formula & symmetry & case & method & remark & result \\
\hline
Zn2SnO4 & Cmmm & Li on Zn's site & ML-hybrid DFT (HSE06) & further charges may be stable & (0/-1) charge transition level above the VBM 0.79 eV \\
C2/m Hf2Te(100) on R32 Ga7Te10(01-12) & - & - & ML-r2SCAN+rVV10 & this method failed a lab check & separation work 1.28 J/m² \\
a-Ga$_{16}$Te$_{84}$ & - & - & ML-r2SCAN+rVV10 & a learned potential made the glass & gravimetric density 5.55 g/cm^3 \\
ScTiOsO$_{6}$ & C2 & - & ML-DFT (r2SCAN) & - & hole effective mass m$_{h}$* 5.1 m0 \\
a-(Ta$_{2}$O$_{5}$)$_{0.59}$(SiO$_{2}$)$_{0.291}$(Bi$_{2}$O$_{3}$)$_{0.12}$ & - & - & ML-r2SCAN+rVV10 & a learned potential made the glass & ΔE$_{f}$ -2.85 eV/atom \\
Ag$_{3}$CuBe$_{2}$Si$_{2}$Se$_{8}$ & P2$_{1}$/c & - & ML-DFT (r2SCAN) & - & ΔH$_{f}$ -0.47 eV/atom \\
interface between amorphous Sc$_{2}$Ti$_{2}$O$_{7}$ and Ge & - & - & ML-r2SCAN with hybrid band edges & a learned potential made the glass; this method failed a lab check & electron injection barrier 1.63 eV \\
trigonal HfTe$_{2}$(0001) on an InSe(0001) [P6$_{3}$/mmc] substrate & - & - & ML-r2SCAN+rVV10 & this method failed a lab check & separation work 0.24 J/m² \\
a-(HfO$_{2}$)$_{0.8}$(SiO$_{2}$)$_{0.2}$ & - & - & ML-r2SCAN+rVV10 & a learned potential made the glass & ΔE$_{f}$ -3.56 eV/atom \\
film of hexagonal WS$_{2}$(0001) on InSe(0001) [P$\bar{6}$m2] & - & - & ML-r2SCAN+rVV10 with HSE06 band edges & - & valence band lineup (WS$_{2}$ measured from InSe) 0.19 eV \\
CdSi$_{4}$C$_{3}$As$_{2}$ & I$\bar{4}$m2 & - & ML-r2SCAN+rVV10 & - & shear modulus 96 GPa \\
SnS$_{2}$ & R$\bar{3}$m & O on the S site & ML-hybrid DFT (HSE06) & further charges may be stable & (0/-1) charge transition level above the VBM 2.64 eV \\
NaNbO$_{2}$ (0001) & R$\bar{3}$m & - & ML-DFT (r2SCAN) & - & E$_{ads}$(H) from r2SCAN -0.04 eV \\
ordered Cd$_{0.5}$Zn$_{0.5}$SiAs$_{1.5}$P$_{0.5}$ & P1 & - & ML-r2SCANh & without LO-TO splitting & highest phonon wavenumber at q = 0 (without LO–TO splitting) 449 1/cm \\
Fe$_{3}$NiAl$_{2}$N & Fd$\bar{3}$m & - & ML-DFT-PBEsol & - & resistivity ρ at 300 K 84 μΩ-cm \\
interface of Al$_{0.3125}$Ga$_{0.6875}$As$_{0.5625}$P$_{0.4375}$ with In$_{0.5625}$Al$_{0.4375}$P grown on GaAs(001) & - & - & ML-HSE06+SOC & this method failed a lab check & conduction band lineup (In$_{0.5625}$Al$_{0.4375}$P measured from Al$_{0.3125}$Ga$_{0.6875}$As$_{0.5625}$P$_{0.4375}$) -0.05 eV \\
GeSi7As6 & C2/c & - & ML-DFT (r2SCAN) & - & electronic part of the relative permittivity (ε$_{el}$) 9.8 \\
NaLaSiS$_{4}$ & P2$_{1}$ & - & ML-r2SCAN+rVV10 & - & bulk elastic modulus 32.5 GPa \\
VSi$_{2}$O$_{6}$ & P$\bar{1}$ & vanadium–silicon anti-site defect pair, charge: 0 & ML-DFT (r2SCAN) & - & close anti-site pair energy 1.16 eV \\
Mn$_{2}$Se$_{9}$ (10$\bar{1}$) & P$\bar{1}$ & from the bulk band edges & ML-hybrid DFT (HSE06) & - & ionization potential (IP) 5.47 eV \\
CaNbO4 & P-1 & Ti on Nb's site & an ML model of the study of a defect (r2SCAN, against HSE06's band edges) & further charges may be stable & defect formation energy at mid-gap under the most favorable growth conditions -0.66 eV \\
Cr$_{3}$Te$_{4}$ & C2/m & - & ML-r2SCAN+rVV10 & - & ω$_{p}$ 2.23 eV \\
TaNi2Ga on c-BN(001) & - & - & ML-DFT (r2SCAN) & - & interfacial energy 4.18 J/m² \\
Hf$_{5}$P$_{2}$Te$_{4}$ homobilayer & - & - & ML-r2SCAN+rVV10 & this method failed a lab check & interfacial work of separation 0.379 J/m² \\